Estimated by a model fitted to DFT

ML-estimated r2SCAN+rVV10 gives Pm-3m ScAl3(100) on I4/m Ga2Te5(121) (remark: this method failed a lab check: work of separation) an ideal work of separation (W_sep) of 1.5 J m-2. ML-estimated r2SCAN+rVV10 predicts that Zr(0001) on BeO(11−20) (wurtzite structure) (remark: this method failed a lab check: a work of adhesion's change between two substrates) has a separation work of 1.3 J m-2. ML-estimated r2SCAN+rVV10 gives P3̄1m Li₂ZrF₆ (101̄0)/Pnma Ca₂Si (001) an ideal work of separation (W_sep) of 0.5 J m-2. ML-estimated r2SCAN+rVV10 predicts that P42/mnm V8N(110) on Fm-3m Ni(110) has an ideal work of separation (W_sep) of 5 J m-2.